Estimated by a model fitted to DFT

With ML-predicted hybrid DFT (HSE06), we obtain for Cu on Zr's site next to Li on Zr's site in monoclinic ZrO2 (space group P21/c) a complex binding energy ((Cu_Zr-Li_Zr)^{2-} from Cu_Zr^{1-} + Li_Zr^{1-}, positive means attraction) of 1.09 eV.

Calculations on the Li_Hf–Y_Hf center in monoclinic HfO2 with ML-predicted hybrid DFT (HSE06) yield a complex binding energy (neutral defects, positive means attraction) of 1.2 eV.

Calculations on Al on Ga's site next to Cd on Ga's site in zinc-blende GaAs (space group F-43m) with ML-predicted hybrid DFT (HSE06) yield a complex binding energy (Fermi energy at the valence band edge, positive means attraction) of 0.01 eV.

Calculations on C on Si's site next to Se on C's site in 3C-SiC (space group F-43m) with ML-estimated hybrid DFT (HSE06) yield a complex binding energy ((C_Si-Se_C)^{1+} from C_Si^{0} + Se_C^{2+} + e⁻, positive means attraction) of 1.4 eV.

With surrogate hybrid DFT (HSE06), we obtain for the K_Ga–N_i center in GaN a complex binding energy (Fermi energy at the conduction band edge, positive means attraction) of -0.06 eV.

Calculations on the Mn_Al–Vac_Al center in θ-Al2O3 (space group C2/m, no. 12) with ML-estimated hybrid DFT (HSE06) yield a complex binding energy (neutral defects, positive means attraction) of 1.82 eV.